Machine-learning estimates for possibly hypothetical materials (not first-principles results)

* Ag2SiF6 (P1): ML-r²SCAN static dielectric constant ε0 6.9
* GaAs (F4̄3m, No. 216), Zn_Ga center, growth conditions giving the lowest defect formation energy: ML-r2SCAN with HSE06 band edges (remark: further charges may be stable) energy of defect formation with the Fermi level at the gap centre -0.19 eV
* Ti₃Cu₂Au₂ (I4/mmm, No. 139): ML-HSE06 predicted bandgap 0.00 eV
* Bi₂O₂(TeO₄) (C2/c, No. 15), Zr_Bi center: ML-r2SCAN with HSE06 band edges (remark: further charges may be stable) (1+/0) CTL above the VBM 2.69 eV
* Gd₄VO₄Se₄ (C2/m, No. 12): ML-r²SCAN CBM effective mass 3.0 mₑ
* (213̄0) GaSb surface (P6₃mc, No. 186), from the bulk band edges: ML-r2SCAN+rVV10 valence band maximum below the vacuum level 4.53 eV
* Ca₃SnO(110) (Pm3̄m) covered by TiN(100) (Fm3̄m): ML-r2SCAN+rVV10 (remark: this method failed a lab check) interfacial work of separation 0.70 J m-2
* amorphous iron-cobalt-zirconium-boron alloy (84 at.% Fe, 6 at.% Co, 5 at.% Zr and 5 at.% B): ML-r²SCAN (remark: a learned potential made the glass) gravimetric density 7.58 g/cm3
* amorphous Zr72Al28 oxide: ML-r2SCAN with HSE06's shift (remark: a learned potential made the glass; this method failed a lab check) predicted Tauc gap energy ET 5.22 eV
* Ni₃Lu/amorphous HfO₂ gate stack: ML-r²SCAN (remark: a learned potential made the glass; this method failed a lab check) metal gate effective work function 3.79 eV
* CaCu₃S₃ (R3̄, No. 148): ML-r²SCAN free-carrier plasma frequency 2.29 eV
* amorphous SiO2/HfO2 with an oxide layer of 50% Ga and 50% Tm: ML-r²SCAN (remark: a learned potential made the glass; this method failed a lab check; the HfO2 is largely crystalline) ΔVT -0.078 V
* C₁₂H₁₀RuN₄O₁₀ (C2/c, No. 15): ML-r2SCAN+rVV10 bulk modulus B 25.5 GPa
* (1 1 1) La₂BC surface (C2/m, No. 12): ML-r²SCAN work function Φ 2.58 eV
* ordered Sn₀.₈₇₅Si₀.₁₂₅O₂ (Immm, No. 71), Hᵢ center: ML-DD-RSH-CAM (remark: further charges may be stable) (1+/0) CTL above the VBM 4.32 eV
* Zr₂MoPt (P4/mmm, No. 123): ML-r²SCAN bulk modulus B 169 GPa